Estimates for ideal, clean interfaces

At the ML-predicted r2SCAN+rVV10 level, the Co (0001)/N-ended Ta₂N (112̄1) interface (remark: this method has passed no lab check, and failed one on pairs that react) shows a W_sep of 3.13 J m-2.
According to ML-predicted r2SCAN+rVV10, a film of hexagonal Hf (101̄1) on rhombohedral Ba₃As₂O₈ (0001) (remark: this method failed a lab check: work of separation) has a W_sep of 0.74 J m-2.
At the ML-predicted r2SCAN+rVV10 level, a film of WC-type ZrTe (101̄1) on cubic Pd₁₆S₇ (110) shows a W_sep of 3.17 J m-2.
According to ML-predicted r2SCAN+rVV10, a film of fcc Au (110) on trirutile MgSb₂O₆ (101) (remark: this method failed a lab check: work of separation) has a W_sep of 0.79 J m-2.
At the ML-predicted r2SCAN+rVV10 level, a film of cubic YPd₃ (110) on rock-salt LiF (100) (remark: this method failed a lab check: work of separation) shows a W_sep of 0.78 J m-2.
At the ML-predicted r2SCAN+rVV10 level, a film of rhombohedral TlBiS₂ (101̄4) on orthorhombic LaYO₃ (100) shows a W_sep of 0.96 J m-2.
According to ML-predicted r2SCAN+rVV10, a film of cubic TiC (100) on orthorhombic RuGa₂ (001) (remark: this method failed a lab check: work of separation) has a W_sep of 2.38 J m-2.
At the ML-predicted r2SCAN+rVV10 level, a film of tetragonal TaMoN (001) on cubic PbSe (100) (remark: this method failed a lab check: work of separation) shows a W_sep of 1.34 J m-2.
According to ML-predicted r2SCAN+rVV10, the Pd (111)/Ta₃N₅ (011) interface (remark: this method failed its lab check) has a W_sep of 1.83 J m-2.
According to ML-predicted r2SCAN+rVV10, Pnma ScAlO3(100) on Fm-3m CsF(110) has a W_sep of 0.84 J m-2.
According to ML-predicted r2SCAN+rVV10, a film of trigonal Co₂AlSi₂ (112̄0) on hexagonal Ru₇B₃ (112̄0) has a W_sep of 4.55 J m-2.
According to ML-predicted r2SCAN+rVV10, a film of hexagonal Pd₂Ge (101̄0) on tetragonal BaAl₂Te₄ (100) (remark: this method failed a lab check: work of separation) has a W_sep of 0.78 J m-2.
According to ML-predicted r2SCAN+rVV10, R-3m RbNdS2(10-11) on I4/mmm La2O2Te(102) has a W_sep of 0.62 J m-2.
According to ML-predicted r2SCAN+rVV10, Ir(001) on CoO-ended PtCoO2(01−11) (delafossite structure) (remark: this method has passed no lab check, and failed one on pairs that react) has a W_sep of 3.07 J m-2.
At the ML-predicted r2SCAN+rVV10 level, a film of fluorite-type NiSi₂ (111) on cubic AuZn (111) shows a W_sep of 2.07 J m-2.
At the ML-predicted r2SCAN+rVV10 level, a film of tetragonal TiAl₃ (001) on Pu2C3-type Y₂C₃ (100) shows a W_sep of 2.57 J m-2.
At the ML-predicted r2SCAN+rVV10 level, Pnma Ru4Si3(010) on R-3c AlF3(10-11) (remark: this method failed a lab check: work of separation) shows a W_sep of 0.62 J m-2.
According to ML-predicted r2SCAN+rVV10, Im-3m V(110) on I-42d CuInTe2(110) (remark: this method failed a lab check: work of separation) has a W_sep of 2.23 J m-2.
At the ML-predicted r2SCAN+rVV10 level, a film of cubic NiMnSb (110) on cubic Mo₃Ge (100) shows a W_sep of 3.02 J m-2.
At the ML-predicted r2SCAN+rVV10 level, P63/mmc WB2(10-12) on I4/mmm MoSi2(101) shows a W_sep of 3.17 J m-2.
At the ML-predicted r2SCAN+rVV10 level, a film of body-centered tetragonal In (101) on rhombohedral RbLaO₂ (0001) (remark: this method failed a lab check: work of separation) shows a W_sep of 0.29 J m-2.
At the ML-predicted r2SCAN+rVV10 level, the Al (111)/KBr (001) interface (remark: this method failed a lab check: a work of adhesion's change between two substrates) shows a W_sep of 0.28 J m-2.
According to ML-predicted r2SCAN+rVV10, P-6m2 NbN(10-10) on Pm-3m BaMoO3(111) has a W_sep of 2.98 J m-2.
At the ML-predicted r2SCAN+rVV10 level, P4/mmm TiAl(101) on Fm-3m CoSi2(111) shows a W_sep of 3.41 J m-2.
According to ML-predicted r2SCAN+rVV10, a film of tetragonal FePt (100) on rhombohedral Cs₂O (101̄4) (remark: this method failed a lab check: work of separation) has a W_sep of 1.6 J m-2.
According to ML-predicted r2SCAN+rVV10, a film of cubic YPd₃ (111) on fcc Pt (111) has a W_sep of 3.72 J m-2.
According to ML-predicted r2SCAN+rVV10, a film of cubic NdSe (100) on CrB-type TaB (001) has a W_sep of 2.43 J m-2.
According to ML-predicted r2SCAN+rVV10, a film of AlB2-type ThNi₂ (101̄0) on hexagonal Zr (0001) has a W_sep of 4.5 J m-2.
At the ML-predicted r2SCAN+rVV10 level, Pnma ZrPtGe(100) on I4/mcm Ta2Si(101) shows a W_sep of 3.69 J m-2.
According to ML-predicted r2SCAN+rVV10, a film of monoclinic Cu₂SiSe₃ (010) on tetragonal ZnGeP₂ (110) has a W_sep of 1.63 J m-2.
At the ML-predicted r2SCAN+rVV10 level, a film of orthorhombic Y₃Ge₅ (010) on monoclinic TaAs₂ (101̄) shows a W_sep of 1.46 J m-2.
At the ML-predicted r2SCAN+rVV10 level, a film of orthorhombic Sr₂In₂O₅ (100) on rhombohedral CuAlO₂ (011̄2) shows a W_sep of 1.59 J m-2.